- GaP/In0.875Al0.125As on GaP(001): ML-HSE06+SOC (remark: this method failed a lab check) conduction band offset E$_c$(In$_{0.875}$Al$_{0.125}$As) − E$_c$(GaP) -0.77 eV
- EuSi$_2$/Si (100) contact, with interfacial S: ML-DFT (r2SCAN) interface energy E$_{int}$ 0.71 J/m^2
- (01$\bar{1}$4) Ti$_6$Ga$_2$N surface [P$\bar{3}$m1, #164]: ML-DFT (r2SCAN) surface formation energy 2.00 J/m^2
- ZrOs/Ge (111) contact: ML-r²SCAN with HSE06 band edges (remark: this method failed a lab check) n-type SBH 0.41 eV
- HgMgS (Hg content 6.25%)–InGaAs (In content 12.5%) heterointerface, pseudomorphic on GaAs$_{0.625}$Sb$_{0.375}$(001): ML-HSE06+SOC (remark: this method failed a lab check) valence band offset E$_v$(Hg$_{0.0625}$Mg$_{0.9375}$S) − E$_v$(In$_{0.125}$Ga$_{0.875}$As) -2.09 eV
- CsTaWN4 [P31m], Ba on Cs's site: an ML model of the study of a defect (r²SCAN, against HSE06's band edges) (remark: further charges may be stable) defect formation energy at mid-gap under the most favorable growth conditions -0.30 eV
- amorphous Zn65Si23W12 oxide: ML-r²SCAN with HSE06's shift (remark: a learned potential made the glass; this method failed a lab check) predicted Tauc bandgap E$_g$ 3.95 eV
- (100) Zr$_4$IrPt surface [P4/mcc, #124]: ML-DFT (r2SCAN) surface formation energy 1.89 J/m^2
- BaCNSBr(H$_2$O) (2L): ML-r²SCAN+rVV10 (remark: this method failed a lab check) separation energy per unit area 0.510 J/m^2
- bilayer CaHCl: ML-r²SCAN+rVV10 (remark: this method failed a lab check) separation energy per unit area 0.363 J/m^2
- NiAl(110) on SnO2(110) (rutile structure): ML-r²SCAN+rVV10 (remark: this method failed a lab check) interface separation energy 1.79 J/m^2
- RaHo$_2$O$_4$ [Pnma, #62]: ML-DFT (r2SCAN) ε(0) 18.4
- (211) BiNb$_7$B$_8$O$_{32}$ surface [I$\bar{4}$2m, #121]: ML-r²SCAN+rVV10 surface formation energy 1.13 J/m^2
- Er$_4$Ni$_2$InGe$_4$ [C2/m, #12]: ML-DFT (r2SCAN) plasma energy 2.45 eV
- NaHfThN$_3$ [Cmmm, #65]: ML-DFT (r2SCAN) modulus of rigidity (G) 67 GPa
- AgNbO$_3$–LaGa$_{0.5}$Y$_{0.5}$O$_3$ heterointerface, pseudomorphic on LaGaO$_3$(001): an ML model of a dielectric-dependent hybrid+SOC (remark: this method failed a lab check) conduction band offset E$_c$(LaGa$_{0.5}$Y$_{0.5}$O$_3$) − E$_c$(AgNbO$_3$) 3.73 eV
- Sr2Zn2As3 [C2/m], Te on As's site: ML-DD-RSH-CAM (remark: further charges may be stable) (+/0) level relative to the valence band maximum 0.64 eV
- (100) BaSrZn$_2$Ge$_2$ surface [C2/c, #15]: ML-DFT (r2SCAN) surface formation energy 0.80 J/m^2
- Ti4AlSi7 [I-4m2], (112) surface: ML-RPBE RPBE E$_{ad}$(OH) -1.24 eV
- crystalline Zn/a-Al$_2$O$_3$ gate stack: ML-DFT (r2SCAN) (remark: a learned potential made the glass; this method failed a lab check) WF_eff 4.03 eV
- Ni with Te in solid solution (450 K): ML-DFT (r2SCAN) GB segregation free energy -0.94 eV
- Sr$_2$GaSbO$_6$ [I4/m, #87], Mg$_{Ga}$, in the growth that favours it most: ML-r²SCAN with HSE06 band edges (remark: further charges may be stable) defect formation energy with E$_F$ halfway between the VBM and CBM 0.23 eV
- W (110)/monolayer GaSe: ML-r²SCAN+rVV10 W$_{ad}$ (unrelaxed) 1.78 J/m^2
- hexagonal GaS (0001)/cubic Ge (100) interface: ML-r²SCAN+rVV10 (remark: this method failed a lab check) work of separation per unit area 0.30 J/m^2